{"compound": "triclinic C3H11NO7P2Mg", "space_group": "P-1", "method": "ML-r2SCAN+rVV10", "bulk modulus [GPa]": 34.3}
{"compound": "cubic Ga1 Mo6 Ru1", "space_group": "Fm-3m", "method": "ML-r²SCAN", "estimated band gap Eg [eV]": 0.00}
{"compound": "(100)-oriented triclinic Ag1 Bi1 Ca2 O36 S10 Si1 surface", "space_group": "P-1", "method": "ML-r²SCAN", "VBM depth below vacuum [eV]": 7.92}
{"compound": "tetragonal As2 Ba1 Mn6 O17 Sr2", "space_group": "I-4", "method": "ML-r²SCAN", "remark": "without LO-TO splitting", "highest Γ-point phonon frequency [cm⁻¹]": 825}
{"compound": "rhombohedral barium fluosilicate", "space_group": "R-3m", "system": "Co_{Si}", "method": "ML-r2SCAN with HSE06 band edges", "remark": "further charges may be stable", "ε(+1/0) − Ev [eV]": 1.41}
{"compound": "GeAs2Te4", "space_group": "R-3m", "system": "(01-15) surface", "method": "ML-r²SCAN", "VBM depth below vacuum [eV]": 4.83}
{"compound": "Sr0.75Si0.2Ti0.05O0.96N0.2 glass", "method": "an ML model of a learned potential", "mass density [g/cm³]": 4.14}
{"compound": "P-4m2 AlGaAs2(001) [zincblende (100)] on Fd-3m ZnAl2O4(110)", "method": "ML-r2SCAN+rVV10 with HSE06 band edges", "valence-band edge of AlGaAs2 above that of ZnAl2O4 [eV]": 3.46}
{"compound": "Ga (010)/LaAlO3 (10−10) interface", "method": "ML-r2SCAN+rVV10", "remark": "this method failed a lab check", "work of separation W_sep [J m⁻²]": 0.90}
{"compound": "Li2MgCd4SnSe8", "space_group": "I-4m2", "system": "(100) surface", "method": "ML-r2SCAN+rVV10", "VBM depth below vacuum [eV]": 6.02}
{"compound": "Tl (0001)/ZrO2-terminated BaZrO3 (001) interface", "method": "ML-r2SCAN+rVV10 with HSE06 band edges", "n-type barrier height [eV]": 1.48}
{"compound": "orthorhombic Ca3 Fe24 Mg15 Y3 Zn1", "space_group": "Amm2", "method": "ML-r²SCAN", "bulk modulus [GPa]": 67}
{"compound": "monoclinic Ba1 Br12 Sr5", "space_group": "C2/m", "method": "ML-r2SCAN+rVV10", "estimated band gap Eg [eV]": 4.94}
{"compound": "tetragonal Cu1 F5 K2", "space_group": "P4/mmm", "method": "ML-r²SCAN", "electron band mass [m0]": 2.47}
{"compound": "La2Sb on AlGaN2(10-10)", "method": "ML-r2SCAN with HSE06 band edges", "remark": "this method failed a lab check", "n-type barrier height [eV]": 1.61}
{"compound": "tetragonal Hf6 Ni1 Pt1", "space_group": "I4/mmm", "method": "ML-r²SCAN", "bulk modulus [GPa]": 133}